Surrogate-model predictions for possibly hypothetical materials

According to ML-r²SCAN, Sr5Pt3O12 in P-62m, no. 189 has a ratio of bulk to shear moduli (K/G) of 2.21.